tetragonal InGaSb$_2$(100) [zincblende (110)]/cubic BaS(100) interface by ML-r2SCAN+rVV10 with HSE06 band edges => valence band lineup (InGaSb$_2$ measured from BaS) 1.9 eV
Ti$_2$Cu$_2$SnPt (No. 45) by ML-r²SCAN => K$_0$ 150 GPa